Output of a DFT surrogate for known or invented materials:

Sr3AlSb3 (Cmce), S_{Sb} defect by ML-HSE06 (remark: further charges may be stable) -> (0/+) level relative to the valence band maximum 1.01 eV